Machine-learning estimates, not calculations

crystal  method  remark  work of separation [J/m²]
Im-3m V(100) on P-3m1 Ti2O(10-10)  ML-estimated r²SCAN+rVV10  -  4.53
Ibam SiS2 (110)/F-43m CuBr (110)  ML-estimated r²SCAN+rVV10  -  0.21
Pnma NiSi (011)/Cmc21 Rb2Se3 (110)  ML-estimated r²SCAN+rVV10  this method failed a lab check: work of separation  0.74
Pm-3m TiIr3(110) on Pm-3n V3Si(110)  ML-estimated r²SCAN+rVV10  -  7.1
Pnma MoGe2 (001)/I4/m Nb4N5 (100)  ML-estimated r²SCAN+rVV10  -  2.26
P4132 Ta3Al2C (100)/Fm-3m Ir (100)  ML-estimated r²SCAN+rVV10  -  5.47
P63/mmc Er (0001)/Pm-3m TmTl (100)  ML-estimated r²SCAN+rVV10  -  2.64
Fm-3m Cu (100)/Fd-3m LaRu2 (110)  ML-estimated r²SCAN+rVV10  -  3.19
P-3m1 NiTe2 (0001)/P-3m1 CaCd2P2 (0001)  ML-estimated r²SCAN+rVV10  this method failed a lab check: work of separation  0.57
Fm-3m AcH2 (110)/R-3c GaF3 (10-14)  ML-estimated r²SCAN+rVV10  this method failed a lab check: work of separation  1.86
P-6m2 ZrTe (10-11)/I4/mmm Y2BiO2 (103)  ML-estimated r²SCAN+rVV10  -  1.57
Cmce Ga (111)/P42/mnm IrO2 (110)  ML-estimated r²SCAN+rVV10  -  2.67
P63/mmc Ho (0001)/R-3c Al2O3 (0001)  ML-estimated r²SCAN+rVV10  this method failed a lab check: work of separation  2.11
P4/nmm BaHBr(001) on Fm-3m PbSe(111)  ML-estimated r²SCAN+rVV10  -  0.2
Ba (110)/TiSi (001) interface  ML-estimated r²SCAN+rVV10  this method has passed no lab check, and failed one on pairs that react  1.55
Cmcm NiB (110)/Pm-3m Ti3InN (100)  ML-estimated r²SCAN+rVV10  -  4.3